Learned estimates of DFT results for known or invented materials (not simulated directly).

We ran ML-HSE06 on potassium tetrafluoroindate (KInF4) in #28 and found that its predicted band gap is 6.58 eV.